At the ML-DFT-r2SCAN level, a neutral Ba vacancy in Ba4Ag4Ge2Te9 (Pbam) (Ba-rich) shows an E$_{f}$ of 5.2 eV.
At the ML-DFT-PBEsol level, BaZnNi$_{5}$Ge$_{6}$ (No. 1) shows a predicted band gap E$_{g}$ of 0.0 eV.
At the ML-r2SCAN+rVV10 level, hexagonal MoSe$_{2}$ (0001) with an orthorhombic SrCaSi (100) overlayer (remark: this method failed a lab check) shows an ideal work of separation of 0.6 J/m^2.
At the ML-DFT-r2SCAN level, KTP-type thallium titanyl phosphate shows an effective mass (holes) of 2.8 m_e.
At the ML model of a dielectric-dependent hybrid + SOC level, LaScO3/SrTi0.75Ge0.25O3 on PbZr0.5Hf0.5O3(001) (remark: this method failed a lab check) shows a CBM of SrTi$_{0.75}$Ge$_{0.25}$O$_{3}$ relative to LaScO$_{3}$ of -2.4 eV.
According to ML-DFT-HSE06, the point defect N$_\text{Te}$ in Sc$_{2}$Cd$_{3}$Te$_{6}$ (No. 71) (remark: further charges may be stable) has a (0/−) level relative to the valence band maximum of 0.0 eV.
At the ML-DFT-r2SCAN level, the crystalline Hf$_{3}$AlC$_{4}$/a-ZrO$_{2}$ interface, with 4.5 O/nm² at the interface (remark: a learned potential made the glass; this method failed a lab check) shows an effective work function of the metal on the dielectric of 3.5 eV.
At the ML-r2SCAN+rVV10 with HSE06 band edges level, a cubic ZrN (100) contact on cubic HgF$_{2}$ (110) (remark: this method failed a lab check) shows an E$_{c}$ − E$_{F}$ at the interface of -0.1 eV.
At the ML-DFT-r2SCAN level, the neutral point defect Vac$_\text{N}$ in Sc$_{3}$AlN$_{4}$ (No. 186) (at the N-rich extreme) shows an E$_{f}$ of 3.9 eV.
According to ML-DFT-HSE06, SrCa$_{5}$Mo$_{2}$O$_{12}$ (No. 146) has a high-frequency dielectric constant ε$_{∞}$ of 3.8.
According to an ML model of an optimally tuned hybrid with spin-orbit coupling, CsRb2Ag2GaS4 (P21/c) has a predicted band gap E$_{g}$ of 4.0 eV.
According to an ML model of a learned potential, amorphous Si32Ge31Se22Te15 has a density of 4.2 g/cm³.
According to ML-DFT-r2SCAN, Ba$_{3}$Ti$_{3}$B$_{14}$W$_{3}$ (No. 191) has an unscreened plasma frequency of 3.3 eV.
At the ML-DFT-r2SCAN level, CaCuS2SeY (Cmcm, No. 63) shows an enthalpy of formation of -1.8 eV atom⁻¹.
At the ML-r2SCAN+rVV10 level, a (001)-oriented Sc$_{4}$Mn$_{2}$O surface (No. 139) shows a work function Φ of 3.1 eV.
At the ML-r2SCAN+rVV10 level, a-Ta$_{0.41}$Ba$_{0.31}$La$_{0.28}$O$_{1.755}$ (remark: a learned potential made the glass) shows a formation energy of -3.4 eV atom⁻¹.
According to ML-DFT-r2SCAN, Sr$_{3}$Pd$_{8}$Au (No. 12) has a bulk modulus B of 101 GPa.
At the ML-DFT-HSE06 level, the point defect N$_\text{O}$ in Pb$_{3}$GeO$_{5}$ (No. 4) (remark: further charges may be stable) shows a (0/−) level relative to the valence band maximum of 0.9 eV.
According to ML-r2SCAN+rVV10, the Pt (111)–NaTaO$_{3}$ (001) interface (remark: this method failed a lab check) has an ideal work of separation of 1.0 J/m^2.
At the ML-r2SCAN with HSE06's shift level, amorphous silicon strontium boron oxynitride (Sr/(Si+Sr+B) = 0.31, B/(Si+Sr+B) = 0.11, N/(N+O) = 0.54) (remark: a learned potential made the glass; this method failed a lab check) shows a predicted Tauc band gap of 4.6 eV.
According to ML-r2SCAN+rVV10, a-Ta$_{0.27}$Se$_{0.73}$ (remark: a learned potential made the glass) has a density of 6.6 g/cm³.
According to ML-r2SCAN+U, ZnNiAs$_{2}$O$_{7}$ (No. 11) has an effective mass (holes) of 7 m_e.
According to ML-r2SCAN+rVV10, amorphous As31Te69 (remark: a learned potential made the glass) has a density of 5.5 g/cm³.
At the ML-r2SCAN with HSE06 band edges level, the point defect H$_\text{i}$ in W$_{2}$O$_{3}$(PO$_{4}$)$_{2}$ (No. 62) (under the most favorable growth conditions for the defect) (remark: further charges may be stable) shows an E$_{form}$ (E$_{F}$ at midgap) of -0.8 eV.
At the ML-DFT-r2SCAN level, the amorphous SiO$_{2}$/HfO$_{2}$ interface modified by an oxide layer of 75 at.% Sr and 25 at.% Ga on a cation basis (remark: a learned potential made the glass; this method failed a lab check; the HfO2 is largely crystalline) shows a Vth change of -0.89 V.
According to ML-HSE06 + SOC, the GaAsSb (12.5% Sb)–AlGaAs (6.25% Al) heterointerface, pseudomorphic on InP(001) (remark: this method failed a lab check) has a VBM of GaAs$_{0.875}$Sb$_{0.125}$ relative to Al$_{0.0625}$Ga$_{0.9375}$As of 0.1 eV.
According to ML-DFT-r2SCAN, a (104)-oriented Cu$_{7}$Ag surface (No. 123) has a work function Φ of 4.7 eV.
According to ML-DFT-HSE06, a (112)-oriented ReH$_{25}$C$_{22}$NO$_{8}$ surface (No. 107) (from the bulk band edges) has an ionisation energy of 5.7 eV.
At the ML-r2SCAN with HSE06 band edges level, the point defect Y$_\text{i}$ in GaYP$_{2}$ (No. 115) (remark: further charges may be stable) shows a (+/0) level relative to the valence band maximum of 0.9 eV.
At the ML-r2SCAN+rVV10 level, a-Ti$_{0.47}$In$_{0.31}$Sn$_{0.22}$O$_{1.845}$ (remark: a learned potential made the glass) shows a density of 5.5 g/cm³.
According to ML-DFT-r2SCAN, a-Zr$_{0.55}$Ta$_{0.45}$O$_{2.225}$ (remark: a learned potential made the glass) has a static relative permittivity of 22.
According to ML-DFT-r2SCAN, Ge$_{2}$SbO$_{6}$ (No. 15) has a predicted band gap E$_{g}$ of 0.0 eV.